Compound  Functional  Unrelaxed work of separation [J/m²]
platinum (110)/1L zirconium trisulfide junction  ML-r2SCAN+rVV10  2.29
indium (001)/1L titanium trisulfide junction  ML-r2SCAN+rVV10  0.47
titanium carbide (100)/1L gallium selenide junction  ML-r2SCAN+rVV10  0.40
monolayer PbI2 on Re(0001)  ML-r2SCAN+rVV10  0.68
monolayer ZrS3 on IrTe2  ML-r2SCAN+rVV10  0.28
HfSiS/1L bismuth selenide junction  ML-r2SCAN+rVV10  0.30
titanium (11-20)/1L hafnium disulfide junction  ML-r2SCAN+rVV10  3.75
tantalum (110)/1L tin diselenide junction  ML-r2SCAN+rVV10  6.90